Estimated by a model fitted to DFT

Task: estimate the ML-estimated r2SCAN+rVV10 result for Fm-3m PbTe(100) covered by C2/m Zn2V2O7(021).
Answer: work of separation 0.3 J m-2

Q: What does ML-estimated r2SCAN+rVV10 give for P63/mmc NbSe2(0001) covered by Pm-3m LaB6(111)?
A: The work of separation is 0.9 J m-2.

Q: What does ML-estimated r2SCAN+rVV10 give for Ia-3 In2O3(100) covered by Pnma NdBO3(101)?
A: The work of separation is 1.6 J m-2.

Q: What does ML-estimated r2SCAN+rVV10 give for Al(111) on BN(110) (zinc blende structure) (remark: this method failed its lab check)?
A: The work of separation is 1.1 J m-2.

Q: What does ML-estimated r2SCAN+rVV10 give for R-3m CdCN2(01-12) covered by Fm-3m Rh(100) (remark: this method failed a lab check: work of separation)?
A: The work of separation is 1.6 J m-2.

Q: What does ML-estimated r2SCAN+rVV10 give for Pnna BiNbO4(010) covered by Pcca BiGaO3(010)?
A: The work of separation is 1.6 J m-2.

Q: What does ML-estimated r2SCAN+rVV10 give for P63/mmc MnAs(10-10) covered by Pm-3m PrCd(111)?
A: The work of separation is 2.1 J m-2.

Q: What does ML-estimated r2SCAN+rVV10 give for Im-3m W(100) covered by P21/c Co2Al9(001)?
A: The work of separation is 5.2 J m-2.

Q: What does ML-estimated r2SCAN+rVV10 give for I41/amd BaCu2O2(001) covered by Pca21 Bi2MoO6(110)?
A: The work of separation is 1.2 J m-2.

Task: estimate the ML-estimated r2SCAN+rVV10 result for P42/mnm MnF2(110) covered by R-3m PtTe(0001) (remark: this method failed a lab check: work of separation).
Answer: work of separation 0.3 J m-2

Q: What does ML-estimated r2SCAN+rVV10 give for Pa-3 SrN2O6(111) covered by C2/m NbTe2(20-1) (remark: this method failed a lab check: work of separation)?
A: The work of separation is 0.2 J m-2.

Task: estimate the ML-estimated r2SCAN+rVV10 result for P-62m SrAs(10-10) covered by Fm-3m RbH(110).
Answer: work of separation 0.8 J m-2

Task: estimate the ML-estimated r2SCAN+rVV10 result for P-3m1 NiTe2(0001) on Cmcm ScSi(010).
Answer: work of separation 1.5 J m-2

Task: estimate the ML-estimated r2SCAN+rVV10 result for Pnma IrSi(011) covered by Pm-3m HoHg(111).
Answer: work of separation 3.1 J m-2

Q: What does ML-estimated r2SCAN+rVV10 give for C2/m CuNbO3(021) covered by Fm-3m Ir(111) (remark: this method failed a lab check: work of separation)?
A: The work of separation is 1.5 J m-2.

Task: estimate the ML-estimated r2SCAN+rVV10 result for Cmcm ZrTe5(010) covered by I4/mmm In(110).
Answer: work of separation 0.5 J m-2

Q: What does ML-estimated r2SCAN+rVV10 give for Pnma TiSi(110) on Pnma ZrGe(001)?
A: The work of separation is 2.6 J m-2.

Q: What does ML-estimated r2SCAN+rVV10 give for P63/mmc BaNiO3(10-10) covered by P21212 As2SO6(001)?
A: The work of separation is 0.5 J m-2.

Q: What does ML-estimated r2SCAN+rVV10 give for Fm-3m NaI(100) covered by P-421c Pd4Se(001) (remark: this method failed a lab check: work of separation)?
A: The work of separation is 0.9 J m-2.

Q: What does ML-estimated r2SCAN+rVV10 give for P213 RuSi(100) on P-3m1 La2O3(0001)?
A: The work of separation is 1.5 J m-2.

Task: estimate the ML-estimated r2SCAN+rVV10 result for Fm-3m Yb(110) covered by Fd-3m Ti2C(111).
Answer: work of separation 2.2 J m-2

Task: estimate the ML-estimated r2SCAN+rVV10 result for Fm-3m Ca(100) covered by P6/mmm MgB2(10-11).
Answer: work of separation 1.8 J m-2

Task: estimate the ML-estimated r2SCAN+rVV10 result for P63/mmc LiO(0001) covered by P6/mmm CoSn(0001) (remark: this method failed a lab check: work of separation).
Answer: work of separation 0.9 J m-2

Task: estimate the ML-estimated r2SCAN+rVV10 result for P63/mmc Be(0001) covered by Fm-3m HfC(100).
Answer: work of separation 2.1 J m-2